Rough figures, taken from calculations and perturbed at random

[approximate HSE06] WSe2, +1 state of Ga atom at an interstitial site, bulk 2H (remark: r2SCAN's barrier changed by -0.13 eV from the smaller supercell to the larger, so it may not be converged in the cell's size): migration energy (within the (0 0 1) plane) = 1.28 eV
[approximate r2SCAN] litharge-type SnO, Ta interstitial with charge +2, unpaired electrons: 1 (remark: r2SCAN's barrier changed by +0.33 eV from the smaller supercell to the larger, so it may not be converged in the cell's size; In r2SCAN a form with the displaced host atom further from the guest, or the host further rearranged, lies up to 0.5 eV below the lowest compact form): rate-limiting migration barrier (within the (0 0 1) plane) = 1.71 eV
[approximate r2SCAN] YOF (R-3m), migration of interstitial palladium, rhombohedral, charge +2 (remark: In r2SCAN the search met a form with two or more host atoms on other elements' sites, 2.6 eV under the path's top; The r2SCAN search in 96 sites also met a path whose top is at only about 2.2 eV): hopping barrier for long-range diffusion (within the (0 0 1) plane) = 2.94 eV
[approximate r2SCAN] GaSb (F-43m), Mn_i carrying total charge +1, zinc-blende, unpaired electrons: 4: kinetic barrier to long-range diffusion (in all three dimensions) = 0.1 eV